ML-r²SCAN+rVV10 and r²SCAN gives BeZnSnSe4 [I-4, No. 82] a max. thickness-shear k² of 0.5 %.

ML-DFT (r2SCAN) predicts that Ca2ThGe8O20 [I422, No. 97] has a max. thickness-shear k² of 0.0 %.

ML-DFT (r2SCAN) gives La3Y5Te12 [P1, No. 1] a max. thickness-shear k² of 1.0 %.

ML-r²SCAN+U and HSE06 gives CaZnHf2O6 [P42mc] a max. thickness-shear k² of 2.0 %.

ML-DFT (r2SCAN) gives SbO(PO4) [P212121, No. 19] a max. thickness-shear k² of 0.1 %.

ML-DFT (r2SCAN) gives CdBeS2 [Pna21] a max. thickness-shear k² of 1.2 %.

ML-r²SCAN+U and PBEsol+U predicts that Mg2Cr2InB3O14 [P63mc, No. 186] has a max. thickness-shear k² of 1.6 %.

ML-DFT (r2SCAN) gives FeMgO2F [P4mm, No. 99] a max. thickness-shear k² of 3.0 %.

ML-r²SCAN+rVV10 and r²SCAN predicts that Na2Te2 [P-62m, No. 189] has a max. thickness-shear k² of 0.1 %.

ML-r²SCAN+rVV10 and r²SCAN gives MgZn2Te3 [Cc, No. 9] a max. thickness-shear k² of 0.0 %.

ML-r²SCAN+U and HSE06 gives SrYMnFeO6 [R3, No. 146] a max. thickness-shear k² of 1.2 %.

ML-DFT (r2SCAN) predicts that Sc3AsSe6 [C2221, No. 20] has a max. thickness-shear k² of 1.3 %.

ML-r²SCAN+U and HSE06 predicts that NiCrTi(PO4)3 [R3c] has a max. thickness-shear k² of 0.1 %.

ML-r²SCAN+U and HSE06 gives NdCrO4 [I4122, No. 98] a max. thickness-shear k² of 0.2 %.

ML-r²SCAN+rVV10 and r²SCAN predicts that BaCo2SnSeS3 [P1, No. 1] has a max. thickness-shear k² of 3.2 %.

ML-DFT (r2SCAN) predicts that SrSbPO6 [P312, No. 149] has a max. thickness-shear k² of 1.7 %.

ML-DFT (r2SCAN) gives Sc12GeO20 [I23, No. 197] a max. thickness-shear k² of 3.4 %.

ML-DFT (r2SCAN) predicts that Li3PaO4 [I-43m] has a max. thickness-shear k² of 1.5 %.

ML-DFT (r2SCAN) gives Tl3Nb5O14 [P31m, No. 157] a max. thickness-shear k² of 39.0 %.

ML-r²SCAN+U and HSE06 predicts that Cu2ScWO6 [P1, No. 1] has a max. thickness-shear k² of 13.1 %.

ML-DFT (r2SCAN) predicts that ordered Zn0.5Hg0.5GeS2 [Cc, No. 9] has a max. thickness-shear k² of 6.8 %.

ML-r²SCAN+U and HSE06 gives CaMnPt2O6 [P42mc] a max. thickness-shear k² of 1.5 %.

ML-DFT (r2SCAN) gives Sr4O(VO4)2 [P21, No. 4] a max. thickness-shear k² of 0.7 %.

ML-r²SCAN+rVV10 and r²SCAN gives SnSeS [P3m1, No. 156] a max. thickness-shear k² of 0.5 %.

ML-DFT (r2SCAN) gives Pb2TiO(SeO3)2ClF [P21, No. 4] a max. thickness-shear k² of 3.0 %.

ML-DFT (r2SCAN) gives GeOS [P213, No. 198] a max. thickness-shear k² of 1.5 %.

ML-r²SCAN+rVV10 and r²SCAN predicts that Sr3Si4 [Fdd2] has a max. thickness-shear k² of 0.5 %.

ML-r²SCAN+rVV10 and r²SCAN gives Na(NH3)2NH2 [C2221, No. 20] a max. thickness-shear k² of 0.5 %.

ML-DFT (r2SCAN) gives Mg2AlBi4B3O14 [R32] a max. thickness-shear k² of 1.7 %.

ML-DFT (r2SCAN) predicts that HfTi3O8 [P1] has a max. thickness-shear k² of 15.7 %.

ML-r²SCAN+rVV10 and r²SCAN predicts that MgZn2Se3 [Imm2, No. 44] has a max. thickness-shear k² of 0.6 %.

ML-DFT (r2SCAN) predicts that Al5As2CdSe3 [Pmm2, No. 25] has a max. thickness-shear k² of 0.5 %.